# Surrogate-model predictions for real and hypothetical materials (not simulated directly)

Task: estimate the ML-r²SCAN+rVV10 with HSE06 band edges result for Pm-3m HoTl(110) on P-31m PbSb2O6(10-12) (remark: this method failed a lab check; 4f levels left out).
Answer: electron injection barrier 0.2 eV

Q: What does ML-r²SCAN+rVV10 with HSE06 band edges give for tetragonal BiOI(001) with a cubic Au(110) overlayer (remark: this method failed a lab check)?
A: The electron injection barrier is -0.4 eV.

Q: What does ML-r²SCAN+rVV10 with HSE06 band edges give for cubic BaTe(100) with a cubic Nb<sub>3</sub>Pt(110) overlayer (remark: this method failed a lab check)?
A: The electron injection barrier is 0.3 eV.

Q: What does ML-r²SCAN+rVV10 with HSE06 band edges give for rhombohedral CaSnO<sub>3</sub>(0001) with a tetragonal CoSn<sub>2</sub>(101) overlayer (remark: this method failed a lab check)?
A: The electron injection barrier is 1.3 eV.

Q: What does ML-r²SCAN+rVV10 with HSE06 band edges give for P63/mmc Ti3AlC2(0001) on Fm-3m SnTe(110) (remark: this method failed a lab check)?
A: The electron injection barrier is 0.1 eV.

Q: What does ML-r²SCAN+rVV10 with HSE06 band edges give for Cmcm BaPd(010) on P-31m CdAs2O6(10-10), fit 2 (remark: this method failed a lab check)?
A: The electron injection barrier is 0.1 eV.

Q: What does ML-r²SCAN+rVV10 with HSE06 band edges give for SiO<sub>2</sub>(101) [I-42d] with a hexagonal Ti(0001) overlayer (remark: this method failed a lab check)?
A: The electron injection barrier is 2.4 eV.

Q: What does ML-r²SCAN+rVV10 with HSE06 band edges give for BaSnF6 (10-10) (R-3) covered by LiPd (0001) (P-6m2) (remark: this method failed a lab check)?
A: The electron injection barrier is 0.4 eV.

Q: What does ML-r²SCAN+rVV10 with HSE06 band edges give for Fm-3m PaAs(100) on C2/c Ba2ZnO3(001) (remark: this method failed a lab check)?
A: The electron injection barrier is 0.6 eV.

Task: estimate the ML-r²SCAN+rVV10 with HSE06 band edges result for trigonal Ba<sub>3</sub>MgNb<sub>2</sub>O<sub>9</sub>(01-11) with a hexagonal C(0001) overlayer (remark: this method failed a lab check).
Answer: electron injection barrier 2.1 eV

Q: What does ML-r²SCAN+rVV10 with HSE06 band edges give for tetragonal Ga<sub>2</sub>Te<sub>5</sub>(121) with a cubic Pt(110) overlayer (remark: this method failed a lab check)?
A: The electron injection barrier is 0.9 eV.

Q: What does ML-r²SCAN+rVV10 with HSE06 band edges give for monoclinic Bi<sub>2</sub>Ti<sub>4</sub>O<sub>11</sub>(201) with an orthorhombic RuB<sub>2</sub>(001) overlayer (remark: this method failed a lab check)?
A: The electron injection barrier is 0.6 eV.

Q: What does ML-r²SCAN+rVV10 with HSE06 band edges give for trigonal SiO<sub>2</sub>(01-11) with a cubic ScPt(111) overlayer, lattice match 3 (remark: this method failed a lab check)?
A: The electron injection barrier is 2.8 eV.

Task: estimate the ML-r²SCAN+rVV10 with HSE06 band edges result for orthorhombic BiTaO<sub>4</sub>(010) with a cubic Ca(110) overlayer (remark: this method failed a lab check).
Answer: electron injection barrier 0.6 eV

Q: What does ML-r²SCAN+rVV10 with HSE06 band edges give for cubic CaF<sub>2</sub>(111) with a tetragonal RuO<sub>2</sub>(110) overlayer (remark: this method failed a lab check)?
A: The electron injection barrier is 4.7 eV.

Task: estimate the ML-r²SCAN+rVV10 with HSE06 band edges result for orthorhombic PbO(100) with a cubic Nb(110) overlayer (remark: this method failed a lab check).
Answer: electron injection barrier 0.5 eV